Estimated by a model fitted to DFT

Crystal  Symmetry  System  Theory  Remark  Result
monoclinic HfO2  P21/c  Nb on Hf's site next to Te on O's site  ML-HSE06 hybrid DFT  -  binding energy for Nb_Hf[-] + Te_O[0] ⇌ (Nb_Hf-Te_O)[-] (> 0 is attractive) 0.83 eV
bixbyite indium sesquioxide  -  interstitial Pt (Pt_i) diffusion, charge state 0  ML-HSE06 hybrid DFT  -  migration barrier 1.4 eV
h-boron nitride  -  defect pair of a C dopant on a B site and a Fe interstitial (C_B–Fe_i)  ML-estimated HSE06 hybrid DFT  -  binding energy for Fermi energy at mid-gap (> 0 is attractive) 0.01 eV
3C-carborundum  -  defect pair of a Li interstitial and a Mn interstitial (Li_i–Mn_i)  ML-estimated HSE06 hybrid DFT  shallow levels aren't counted  (2+/+) thermodynamic transition level above the valence band edge 1.25 eV
α-aluminium oxide  -  defect pair of a C dopant on an Al site and a Fe dopant on an Al site (CAl–FeAl)  estimated HSE06 hybrid DFT  shallow levels aren't counted  (3+/2+) thermodynamic transition level below the conduction band edge 7.95 eV
monoclinic ZrO2  P21/c  B on Zr's site next to interstitial O  estimated HSE06 hybrid DFT  -  binding energy for B_Zr[0] + O_i[0] ⇌ (B_Zr-O_i)[0] (> 0 is attractive) 1.3 eV
MgO  Fm-3m  C on O's site next to Cl on O's site  ML-estimated HSE06 hybrid DFT  -  binding energy for C_O[-] + Cl_O[+] ⇌ (C_O-Cl_O)[0] (> 0 is attractive) 0.72 eV
wurtzite ZnO  P63mc  interstitial Li next to interstitial N  ML-HSE06 hybrid DFT  shallow levels aren't counted  (+/0) thermodynamic transition level above the valence band edge 1.04 eV
wurtzite AlN  P63mc  Mo on Al's site next to Y on Al's site  ML-estimated HSE06 hybrid DFT  shallow levels aren't counted  (2+/+) thermodynamic transition level below the conduction band edge 3.67 eV
diamond cubic elemental silicon  Fd-3m, no. 227  defect pair of a Co interstitial and a vanadium interstitial  ML-HSE06 hybrid DFT  -  binding energy for neutral defects (> 0 is attractive) 0.93 eV
hexagonal germanium oxide  -  defect pair of an As dopant on an O site and a Na interstitial (As_O–Na_i)  surrogate HSE06 hybrid DFT  shallow levels aren't counted  (2+/+) thermodynamic transition level above the valence band edge 1.92 eV
bromellite (beryllia)  -  defect pair of a Ge dopant on a Be site and a Be interstitial (Ge_Be–Be_i)  estimated HSE06 hybrid DFT  shallow levels aren't counted  (-/2-) thermodynamic transition level above the valence band edge 8.09 eV
wurtzite gallium(III) nitride  P63mc, no. 186  defect pair of a Li dopant on a Ga site and a Co interstitial (Li_Ga–Co_i)  surrogate HSE06 hybrid DFT  -  binding energy for Li_Ga[2-] + Co_i[2+] ⇌ (Li_Ga-Co_i)[0] (> 0 is attractive) 3.13 eV
rhombohedral perovskite lanthanum aluminum oxide  -  defect pair of an In dopant on an Al site and a Nb dopant on an Al site (InAl–NbAl)  ML-estimated HSE06 hybrid DFT  shallow levels aren't counted  (2+/+) thermodynamic transition level above the valence band edge 3.76 eV
Y2O3  Ia-3  B migration by the interstitial mechanism, bixbyite, charge +1  surrogate r2SCAN meta-GGA  -  migration barrier 1.4 eV
zinc-blende GaAs  F-43m  F on As's site next to W on Ga's site  surrogate HSE06 hybrid DFT  shallow levels aren't counted  (3+/+) thermodynamic transition level above the valence band edge 0.16 eV
cubic indium(III) phosphide  F-43m, no. 216  defect pair of a S dopant on a P site and a C interstitial (S_P–C_i)  ML-predicted HSE06 hybrid DFT  shallow levels aren't counted  (3+/2+) thermodynamic transition level above the valence band edge 0.06 eV
monoclinic gallia  -  defect pair of a P dopant on an O site and a Li interstitial (P_O–Li_i)  surrogate HSE06 hybrid DFT  -  binding energy for P_O[-] + Li_i[+] ⇌ (P_O-Li_i)[0] (> 0 is attractive) 0.56 eV
CuAu-I ordered InGaAs2  P-4m2  F on As's site next to a vacancy of Ga, an ordered alloy  surrogate HSE06 hybrid DFT  -  binding energy for Fermi energy at the conduction band edge (> 0 is attractive) 2.54 eV
ceria (CeO2)  Fm-3m  N on O's site next to Nb on Ce's site  estimated HSE06 hybrid DFT  -  binding energy for Fermi energy at mid-gap (> 0 is attractive) 0.77 eV
sinoite (disilicon dinitride oxide)  -  defect pair of a Ta dopant on a Si site and a Zn dopant on a Si site (TaSi–ZnSi)  estimated HSE06 hybrid DFT  -  binding energy for Ta_Si[+] + Zn_Si[0] ⇌ (Ta_Si-Zn_Si)[+] (> 0 is attractive) 0.68 eV
β-Si3N4  P63/m  B on Si's site next to Ga on N's site  surrogate HSE06 hybrid DFT  shallow levels aren't counted  (-/2-) thermodynamic transition level above the valence band edge 4.86 eV
cubic cadmium(II) telluride  -  defect pair of a Cl dopant on a Te site and a La dopant on a Cd site (ClTe–LaCd)  ML-predicted HSE06 hybrid DFT  shallow levels aren't counted  (2+/0) thermodynamic transition level above the valence band edge 1.33 eV
2H-molybdenum(IV) sulfide  P63/mmc, no. 194  defect pair of a Ti dopant on a Mo site and a W dopant on a Mo site (TiMo–WMo)  surrogate HSE06 hybrid DFT  -  binding energy for Ti_Mo[-] + W_Mo[0] ⇌ (Ti_Mo-W_Mo)[-] (> 0 is attractive) -0.1 eV